Crystal, Functional, Remark, Result
"β-AlIn₀.₂₅Ga₀.₇₅O₃/β-AlIn₀.₅Ga₀.₅O₃ heterojunction, (010) orientation, at the in-plane lattice constant of β-Al₀.₇₅Ga₁.₂₅O₃", an ML model of a dielectric-dependent hybrid with spin–orbit coupling, this method failed a lab check, VBO (β-AlIn₀.₂₅Ga₀.₇₅O₃ relative to β-AlIn₀.₅Ga₀.₅O₃) -0.1 eV
K0.5Ag0.5NbO3/Ba0.5Sr0.5Hf0.25Ti0.75O3 on SrHfO3(001), an ML model of a dielectric-dependent hybrid with spin–orbit coupling, this method failed a lab check, VBO (K₀.₅Ag₀.₅NbO₃ relative to Ba₀.₅Sr₀.₅Hf₀.₂₅Ti₀.₇₅O₃) 0.2 eV
"KTaO₃/Sr₀.₅Pb₀.₅HfO₃ heterojunction, (001) orientation, at the in-plane lattice constant of La₀.₅Bi₀.₅Ga₀.₂₅Sc₀.₇₅O₃", an ML model of a dielectric-dependent hybrid with spin–orbit coupling, this method failed a lab check, VBO (KTaO₃ relative to Sr₀.₅Pb₀.₅HfO₃) -1.0 eV
La0.5Y0.5Al0.25Sc0.75O3/KNbO3 on AgNbO3(001), an ML model of a dielectric-dependent hybrid with spin–orbit coupling, this method failed a lab check, VBO (La₀.₅Y₀.₅Al₀.₂₅Sc₀.₇₅O₃ relative to KNbO₃) 0.0 eV
"β-Ga₂O₃/β-(Al₀.₇₅In₀.₂₅)₂O₃ heterojunction, (010) orientation, at the in-plane lattice constant of β-In₀.₂₅Ga₁.₇₅O₃", an ML model of a dielectric-dependent hybrid with spin–orbit coupling, this method failed a lab check, VBO (β-Ga₂O₃ relative to β-Al₁.₅In₀.₅O₃) 0.3 eV
LaScO3/K0.5Ag0.5TaO3 on BaTiO3(001), an ML model of a dielectric-dependent hybrid with spin–orbit coupling, this method failed a lab check, VBO (LaScO₃ relative to K₀.₅Ag₀.₅TaO₃) -0.2 eV
"BaSnO₃/KNbO₃ heterojunction, (001) orientation, at the in-plane lattice constant of SrTiO₃", an ML model of a dielectric-dependent hybrid with spin–orbit coupling, this method failed a lab check, VBO (BaSnO₃ relative to KNbO₃) -0.4 eV
NaTaO3/KTa0.5Nb0.5O3 on Ba0.5Sr0.5TiO3(001), an ML model of a dielectric-dependent hybrid with spin–orbit coupling, this method failed a lab check, VBO (NaTaO₃ relative to KTa₀.₅Nb₀.₅O₃) -0.1 eV
β-Al1.5In0.5O3/β-Al0.5Ga1.5O3 on β-Al0.5In0.25Ga1.25O3(010), an ML model of a dielectric-dependent hybrid with spin–orbit coupling, this method failed a lab check, VBO (β-Al₁.₅In₀.₅O₃ relative to β-Al₀.₅Ga₁.₅O₃) -0.3 eV
"La₀.₅Bi₀.₅GaO₃/CaZr₀.₇₅Ti₀.₂₅O₃ heterojunction, (001) orientation, at the in-plane lattice constant of PbZr₀.₂₅Ti₀.₇₅O₃", an ML model of a dielectric-dependent hybrid with spin–orbit coupling, this method failed a lab check, VBO (La₀.₅Bi₀.₅GaO₃ relative to CaZr₀.₇₅Ti₀.₂₅O₃) 0.9 eV
"BiScO₃/SrSnO₃ heterojunction, (001) orientation, at the in-plane lattice constant of GdScO₃", an ML model of a dielectric-dependent hybrid with spin–orbit coupling, this method failed a lab check, VBO (BiScO₃ relative to SrSnO₃) 1.5 eV
"β-(Al₀.₃₇₅Ga₀.₆₂₅)₂O₃/β-Al₀.₅In₀.₂₅Ga₁.₂₅O₃ heterojunction, (001) orientation, at the in-plane lattice constant of β-Al₁.₂₅In₀.₂₅Ga₀.₅O₃", an ML model of a dielectric-dependent hybrid with spin–orbit coupling, this method failed a lab check, VBO (β-Al₀.₇₅Ga₁.₂₅O₃ relative to β-Al₀.₅In₀.₂₅Ga₁.₂₅O₃) -0.1 eV
β-Ga2O3/β-Al1.25In0.5Ga0.25O3 on β-Al0.5Ga1.5O3(−201), an ML model of a dielectric-dependent hybrid with spin–orbit coupling, this method failed a lab check, VBO (β-Ga₂O₃ relative to β-Al₁.₂₅In₀.₅Ga₀.₂₅O₃) -0.1 eV
"BaSn₀.₂₅Ti₀.₇₅O₃/SrSnO₃ heterojunction, (001) orientation, at the in-plane lattice constant of PrScO₃", an ML model of a dielectric-dependent hybrid with spin–orbit coupling, this method failed a lab check, VBO (BaSn₀.₂₅Ti₀.₇₅O₃ relative to SrSnO₃) 0.7 eV
"SrSn₀.₅Ti₀.₅O₃/SrTiO₃ heterojunction, (001) orientation, at the in-plane lattice constant of SrSnO₃", an ML model of a dielectric-dependent hybrid with spin–orbit coupling, this method failed a lab check, VBO (SrSn₀.₅Ti₀.₅O₃ relative to SrTiO₃) -0.6 eV
Sr0.5Ca0.5Hf0.25Sn0.75O3/KTa0.5Nb0.5O3 on LaScO3(001), an ML model of a dielectric-dependent hybrid with spin–orbit coupling, this method failed a lab check, VBO (Sr₀.₅Ca₀.₅Hf₀.₂₅Sn₀.₇₅O₃ relative to KTa₀.₅Nb₀.₅O₃) -0.7 eV
"β-(Al₀.₃₇₅Ga₀.₆₂₅)₂O₃/β-Al₀.₅In₀.₅GaO₃ heterojunction, (010) orientation, at the in-plane lattice constant of β-Al₀.₂₅Ga₁.₇₅O₃", an ML model of a dielectric-dependent hybrid with spin–orbit coupling, this method failed a lab check, VBO (β-Al₀.₇₅Ga₁.₂₅O₃ relative to β-Al₀.₅In₀.₅GaO₃) -0.2 eV
β-In0.5Ga1.5O3/β-Al0.25In0.5Ga1.25O3 on β-AlGaO3(−201), an ML model of a dielectric-dependent hybrid with spin–orbit coupling, this method failed a lab check, VBO (β-In₀.₅Ga₁.₅O₃ relative to β-Al₀.₂₅In₀.₅Ga₁.₂₅O₃) 0.0 eV
"KTa₀.₇₅Nb₀.₂₅O₃/PbGeO₃ heterojunction, (001) orientation, at the in-plane lattice constant of SrTiO₃", an ML model of a dielectric-dependent hybrid with spin–orbit coupling, this method failed a lab check, VBO (KTa₀.₇₅Nb₀.₂₅O₃ relative to PbGeO₃) -1.0 eV
"β-(Al₀.₇₅In₀.₂₅)₂O₃/β-(Al₀.₂₅Ga₀.₇₅)₂O₃ heterojunction, (010) orientation, at the in-plane lattice constant of β-Al₀.₅Ga₁.₅O₃", an ML model of a dielectric-dependent hybrid with spin–orbit coupling, this method failed a lab check, VBO (β-Al₁.₅In₀.₅O₃ relative to β-Al₀.₅Ga₁.₅O₃) -0.3 eV
"LaAl₀.₅In₀.₅O₃/NaNbO₃ heterojunction, (001) orientation, at the in-plane lattice constant of AgSbO₃", an ML model of a dielectric-dependent hybrid with spin–orbit coupling, this method failed a lab check, VBO (LaAl₀.₅In₀.₅O₃ relative to NaNbO₃) 0.0 eV
"Sr₀.₅Pb₀.₅SnO₃/PbZr₀.₂₅Sn₀.₇₅O₃ heterojunction, (001) orientation, at the in-plane lattice constant of Ba₀.₅Sr₀.₅ZrO₃", an ML model of a dielectric-dependent hybrid with spin–orbit coupling, this method failed a lab check, VBO (Sr₀.₅Pb₀.₅SnO₃ relative to PbZr₀.₂₅Sn₀.₇₅O₃) -0.2 eV
"β-Al₀.₅In₀.₂₅Ga₁.₂₅O₃/β-AlIn₀.₂₅Ga₀.₇₅O₃ heterojunction, (010) orientation, at the in-plane lattice constant of β-AlGaO₃", an ML model of a dielectric-dependent hybrid with spin–orbit coupling, this method failed a lab check, VBO (β-Al₀.₅In₀.₂₅Ga₁.₂₅O₃ relative to β-AlIn₀.₂₅Ga₀.₇₅O₃) 0.2 eV
Ba0.5Pb0.5Ti0.5Ge0.5O3/KNbO3 on LaScO3(001), an ML model of a dielectric-dependent hybrid with spin–orbit coupling, this method failed a lab check, VBO (Ba₀.₅Pb₀.₅Ti₀.₅Ge₀.₅O₃ relative to KNbO₃) 0.4 eV